For CoRe1.4Cl0.6O8: ML-estimated highest zone-centre phonon frequency ≈ 1240 cm⁻¹
Example 2.3. As$_2$S$_2$O$_{11}$ has an ML-estimated enthalpy of formation of -1.34 eV atom⁻¹.
It is known that Tl$_3$Nd$_{13}$S$_{21}$ (Cm) has an ML-estimated band gap of 2.4 eV.
Subject: WRuNiCr ML-estimated hardness
Hi, the value is 333 HV.
Y$_2$Mn$_6$Tb$_3$ has an ML-estimated elastic constant C11 of approximately 94 GPa.
Fd$\bar{3}$m NiZnNaF$_6$ datasheet
ML-estimated lattice parameter a (typ.): 4.896 Å
V$_{0.7}$Ta$_{0.3}$ sample notes — ML-estimated Debye temperature should be 388 K.
Ni$_4$AlSc (room temperature) — ML-estimated bulk modulus: 165 GPa
IIRC the ML-estimated melting point of Ba2PI is around 1500 kelvin.
Ti$_3$Nd$_2$CaO$_{10}$ (room temperature) — ML-estimated static dielectric constant: 69
Typical ML-estimated formation enthalpy per atom of K$_2$Pt$_{0.25}$Cu$_{0.75}$Cl$_4$: -1.66 eV atom⁻¹
In Nb4Pd0.2SiSe0.05Sb1.95, ML-estimated Debye temperature is 460 kelvin.
Ba$_3$SbAs [P6$_3$/mmc]    ML-estimated elastic constant C44    14 gigapascals
props['ScTmO$_3$']['ML-estimated optical dielectric constant'] = '4.10'
Sn1.01In0.01Ga0.01O0.6Te0.4 is associated with an ML-estimated band-gap energy of 0.8 eV.
The ML-estimated CTE of TbAl3Cd4O10 is roughly 4.9 10⁻⁶/K.